ML estimates for materials that may not exist:

[ML-DFT (r2SCAN)] monoclinic Ag2Au3Sc5O10 in No. 12, neutral v_O, μ_O at the O-rich limit: E_form = 3.94 eV
[ML-r2SCAN+rVV10] aluminium diboride-structured ScB2(10−11)–NiAl(110) interface (remark: this method failed a lab check): work of interfacial separation per unit area = 2.87 J m⁻²
[ML-DFT (r2SCAN)] tetragonal Sr5Y5Si4(1 0 7) surface in No. 139: surface energy σ = 0.73 J m⁻²
[ML-DFT (r2SCAN)] tetragonal Ho2MgGe2(1 1 0) surface in No. 127: vacuum work function = 3.41 eV